At the ML-DFT (r2SCAN) level, ZrCa2S4 (C2/m, no. 12) shows a transverse contraction ratio of 0.283. According to ML-r2SCAN+rVV10, Zn3AsBr3 (Pm, no. 6) has a vibrational contribution to the free energy at 1000 K of -484 meV per atom. At the ML-r2SCAN+rVV10 level, Mn2Ca9P3C3N (P-1, no. 2) shows a density of 2.80 g/cm^3. According to ML-r2SCAN+rVV10, Ga3BiBr8 (C2/m, no. 12) has a valence-band density-of-states effective mass of 5.5 m0. According to ML-DFT (r2SCAN), BiOsLaO (P4/nmm, no. 129) has a longitudinal elastic wave velocity (vl) of 3.51 km/s. At the ML-DFT (r2SCAN) level, GaCsB2F8 (R-3, no. 148) shows a r²SCAN energy gap without spin-orbit interaction of 5.86 eV. According to ML-DFT (r2SCAN), InIrSr (Pmm2, no. 25) has a density of 8.70 g/cm^3. At the ML-r2SCAN+rVV10 level, LiLaSrSeS2 (Cmcm, no. 63) shows a mh* (∥ c) of 1.01 m0. At the ML-r2SCAN+U level, potassium tetrafluoromanganate(III) (P21/c, no. 14) shows a net magnetization of 0.673 μ_B/atom. At the ML-DFT (r2SCAN) level, Ir2Y5Sr (Immm, no. 71) shows a volume-normalized absorption cross section of a small nanosphere in water (700–1350 nm) of 6.99 μm²/μm³. According to ML-DFT (r2SCAN), In6C2Te3Se (R3m) has a θD of 226 K. According to ML-r2SCAN+rVV10, Ru(0001) on S-ended Ti2SC(0001) (211 MAX structure) (remark: this method failed a lab check) has a Wad (capped at 2γ_metal) of 2.61 J/m2.